A fitted model's guesses for materials that may not exist (not first-principles results):

an ML model of a dielectric-dependent hybrid+SOC run on β-AlGaO3/β-Ga0.5Al1.5O3 heterojunction, strained to β-Al0.75In0.5Ga0.75O3 (001) (remark: this method failed a lab check) finished: conduction band step from β-AlGaO3 to β-Al1.5Ga0.5O3 = 0.36 eV
an ML model of a dielectric-dependent hybrid+SOC run on β-Ga0.75Al1.25O3/β-Ga1.25Al0.75O3 heterojunction, strained to β-Al0.25Ga1.75O3 (010) (remark: this method failed a lab check) finished: conduction band step from β-Al1.25Ga0.75O3 to β-Al0.75Ga1.25O3 = -0.53 eV
an ML model of a dielectric-dependent hybrid+SOC run on lead hafnate/strontium hafnate heterojunction, strained to NdGaO3 (001) (remark: this method failed a lab check) finished: conduction band step from PbHfO3 to SrHfO3 = 1.87 eV
an ML model of a dielectric-dependent hybrid+SOC run on silver niobate/Ba0.5Pb0.5Sn0.25Ti0.75O3 heterojunction, strained to PbTiO3 (001) (remark: this method failed a lab check) finished: conduction band step from AgNbO3 to Ba0.5Pb0.5Sn0.25Ti0.75O3 = 0.41 eV
an ML model of a dielectric-dependent hybrid+SOC run on potassium tantalate/PbSn0.5Hf0.5O3 heterojunction, strained to Sr0.5Pb0.5Zr0.75Sn0.25O3 (001) (remark: this method failed a lab check) finished: conduction band step from KTaO3 to PbHf0.5Sn0.5O3 = 0.50 eV
an ML model of a dielectric-dependent hybrid+SOC run on Sr0.5Ba0.5TiO3/NaNb0.75Ta0.25O3 heterojunction, strained to K0.5Na0.5NbO3 (001) (remark: this method failed a lab check) finished: conduction band step from Ba0.5Sr0.5TiO3 to NaTa0.25Nb0.75O3 = -0.18 eV
an ML model of a dielectric-dependent hybrid+SOC run on β-Ga1.25Al0.75O3/β-AlGaO3 heterojunction, strained to β-Al0.25In0.25Ga1.5O3 (010) (remark: this method failed a lab check) finished: conduction band step from β-Al0.75Ga1.25O3 to β-AlGaO3 = 0.30 eV
an ML model of a dielectric-dependent hybrid+SOC run on β-Al0.75In0.25GaO3/β-Al1.5In0.25Ga0.25O3 on β-Ga2O3(001) (remark: this method failed a lab check) finished: conduction band step from β-Al0.75In0.25GaO3 to β-Al1.5In0.25Ga0.25O3 = 0.43 eV
an ML model of a dielectric-dependent hybrid+SOC run on β-Ga2O3/β-Ga1.5In0.5O3 heterojunction, strained to β-AlIn0.5Ga0.5O3 (010) (remark: this method failed a lab check) finished: conduction band step from β-Ga2O3 to β-In0.5Ga1.5O3 = -0.42 eV
an ML model of a dielectric-dependent hybrid+SOC run on β-In0.25Al0.75GaO3/β-In0.5Al0.5GaO3 heterojunction, strained to β-Al1.5In0.25Ga0.25O3 (010) (remark: this method failed a lab check) finished: conduction band step from β-Al0.75In0.25GaO3 to β-Al0.5In0.5GaO3 = -0.66 eV
an ML model of a dielectric-dependent hybrid+SOC run on NaNb0.75Ta0.25O3/yttrium scandate heterojunction, strained to SrTiO3 (001) (remark: this method failed a lab check) finished: conduction band step from NaTa0.25Nb0.75O3 to YScO3 = 3.39 eV
an ML model of a dielectric-dependent hybrid+SOC run on sodium tantalate/strontium stannate heterojunction, strained to NdScO3 (001) (remark: this method failed a lab check) finished: conduction band step from NaTaO3 to SrSnO3 = -0.15 eV
an ML model of a dielectric-dependent hybrid+SOC run on β-Al0.25In0.25Ga1.5O3/β-Ga1.5Al0.5O3 heterojunction, strained to β-Al0.5In0.5GaO3 (−201) (remark: this method failed a lab check) finished: conduction band step from β-Al0.25In0.25Ga1.5O3 to β-Al0.5Ga1.5O3 = 0.16 eV
an ML model of a dielectric-dependent hybrid+SOC run on PbGe0.75Hf0.25O3/KSb0.5Nb0.5O3 heterojunction, strained to SrTiO3 (001) (remark: this method failed a lab check) finished: conduction band step from PbHf0.25Ge0.75O3 to KNb0.5Sb0.5O3 = 0.65 eV
an ML model of a dielectric-dependent hybrid+SOC run on β-Al1.25In0.25Ga0.5O3/β-Ga1.25Al0.75O3 heterojunction, strained to β-Sc2O3 (001) (remark: this method failed a lab check) finished: conduction band step from β-Al1.25In0.25Ga0.5O3 to β-Al0.75Ga1.25O3 = 0.00 eV
an ML model of a dielectric-dependent hybrid+SOC run on Ba0.5Ca0.5HfO3/Ba0.5Sr0.5Sn0.5Ti0.5O3 on SrTiO3(001) (remark: this method failed a lab check) finished: conduction band step from Ba0.5Ca0.5HfO3 to Ba0.5Sr0.5Sn0.5Ti0.5O3 = -0.66 eV